{"formula": "ordered Cd0.5Zn0.5Te0.5S0.5", "sg": "R3m", "case": "(11-20) facet, from the bulk band edges", "xc": "ML-HSE", "ionization energy [eV]": 5.46}
{"formula": "YAs3S6", "sg": "P2_1/m", "case": "(100) facet, from the bulk band edges", "xc": "ML-r2SCAN+rVV10", "ionization energy [eV]": 5.24}
{"formula": "cuprous bromide", "sg": "P6_3mc", "case": "(21-30) facet, from the bulk band edges", "xc": "ML-HSE", "ionization energy [eV]": 5.90}
{"formula": "SrSi2B2O8", "sg": "P-1", "case": "(100) facet, from the bulk band edges", "xc": "ML-HSE", "ionization energy [eV]": 8.41}